Machine-learning estimates:

Compound  Space group  Case  Functional  Remark  Formation energy with Fermi level in mid gap [eV]
monoclinic Ho4Al2O9  P21/c, No. 14  native aluminum interstitial, at the defect's most favorable μ limit  ML-r2SCAN with HSE06 band edges  further charges may be stable  -0.98